# Machine-learning estimates for real and hypothetical materials (not simulated directly)

Within ML-r²SCAN+U, FeBa2SbO6 (space group Fm-3m) (remark: without LO-TO splitting) is found to have a highest-frequency Γ mode without LO–TO splitting of 715 cm^-1. Within ML-DFT (r2SCAN), a solid solution of mercury in iridium at a temperature of 600 K is found to have a Gibbs free energy of grain boundary segregation of -0.99 eV.